## Tl2Zr(AsO4)2 [P-3], As migration by the interstitial mechanism, charge: 1, path: the easiest
ML-HSE06 on a learned potential's paths results
migration barrier: 0.94 eV

## Sr2ScFe2AlO7 [Ima2], Sr migration by the vacancy mechanism, charge: 2, path: the easiest
ML-r²SCAN+U on a learned potential's paths results
migration barrier: 1.25 eV

## orthorhombic Cs1 Mo3 Na1 O10 [Pnma], vacancy-mediated sodium self-diffusion, ion charge: 1, path: the easiest
ML-r²SCAN on a learned potential's paths results
migration barrier: 1.24 eV

## orthorhombic B2 Cs2 Np1 O25 S6 [Immm], B_i diffusion, ion charge: 2, path: the easiest
ML-HSE06 on a learned potential's paths results
migration barrier: 1.08 eV